Approximate values from a learned model for possibly hypothetical materials (not simulated directly):

[ML-r2SCAN] LiNbO2 (P-3m1), (10-12) surface: ΔE_H* (r2SCAN) = -0.48 eV
[ML-RPBE] Ti4GeC3 (P63/mmc), (20-21) surface: DFT-RPBE adsorption energy E_ads of O = -1.52 eV
[ML-r2SCAN] Hf2Ni3AgAl2 (P3m1), (0001) surface: ΔE_H* (r2SCAN) = -0.82 eV
[ML-RPBE] Lu5Au2Te2 (Cmce), (110) surface: DFT-RPBE adsorption energy E_ads of S = -3.03 eV
[an ML model of the study of adsorption in HSE06+D4 (starting from r2SCAN+rVV10's structures)] perovskite RbPdF3, (110) slab: adsorption energy E_ads of CO calculated using HSE06 with the D4 dispersion correction = -1.00 eV
[ML-RPBE] Fe2RhSi (F-43m, #216), (110) slab: DFT-RPBE adsorption energy E_ads of C = 1.87 eV
[an ML model of the study of adsorption in HSE06+D4 (starting from r2SCAN's structures)] La4Ni3Ir (R-3m), (12-32) surface: ΔE_ads of F (HSE06-D4) = -2.71 eV
[ML-r2SCAN] Rb6C32Te9 (Pmm2, #25), (211) slab: CO adsorption energy (r2SCAN) = -0.81 eV
[ML-RPBE] CdSiN2 (I-42d, #122), (110) slab: DFT-RPBE adsorption energy E_ads of H = -0.71 eV
[ML-r2SCAN] W2MnCoB2 (Pmc2_1, #26), (010) slab: ΔE_H* (r2SCAN) = -0.99 eV
[ML-RPBE] spinel zinc chromite, (110) slab: DFT-RPBE adsorption energy E_ads of H = -0.35 eV
[ML-BEEF-vdW, on RPBE's structures] Pd3Au (Pmmn, #59), (001) slab: E_ads(S) from BEEF-vdW = -1.38 eV
[ML-r2SCAN] Ba2Si5F9 (P4/mmm), (112) surface: ΔE_N* (r2SCAN) = -0.76 eV
[ML-RPBE] Mn2SnGe (P-6m2), (11-20) surface: DFT-RPBE adsorption energy E_ads of C = 2.59 eV
[an ML model of the study of adsorption in HSE06 (starting from r2SCAN's structures)] PrRh3Cu2 (Immm, #71), (105) slab: energy of oxygen adsorption with the Heyd–Scuseria–Ernzerhof (HSE06) functional = -0.43 eV
[ML-RPBE] LaAg7Al56 (Fm-3m), (111) surface: *OOH adsorption energy ΔE from RPBE = 2.65 eV
[ML-r2SCAN] SrPdGa (P6_3/mmc, #194), (10-12) slab: ΔE_O* (r2SCAN) = -1.40 eV
[an ML model of the study of adsorption in HSE06 (starting from r2SCAN's structures)] Rh4Ni2Zn (R-3m), (0001) surface: OH adsorption energy (HSE06) = 0.36 eV
[an ML model of the study of adsorption in HSE06+D4 (starting from r2SCAN+rVV10's structures)] V2MnOs (Fm-3m, #225), (110) slab: adsorption energy E_ads of CO calculated using HSE06 with the D4 dispersion correction = -2.48 eV
[ML-r2SCAN] Y4B3 (Pmmm, #47), (011) slab: ΔE_S* (r2SCAN) = -3.88 eV
[ML-r2SCAN] ScTcGe (P-62m, #189), (10-10) slab: CO adsorption energy (r2SCAN) = -2.73 eV
[an ML model of the study of adsorption in HSE06+D4 (starting from r2SCAN's structures)] Mg4In5Ga3 (P-43m, #215), (100) slab: ΔE_ads of N (HSE06-D4) = 0.11 eV
[ML-RPBE] Co4Si (R-3m), (0001) surface: DFT-RPBE adsorption energy E_ads of N = -0.27 eV
[an ML model of the study of adsorption in HSE06 (starting from r2SCAN's structures)] ScHfSb (P4/nmm, #129), (110) slab: energy of hydrogen adsorption with the Heyd–Scuseria–Ernzerhof (HSE06) functional = -1.27 eV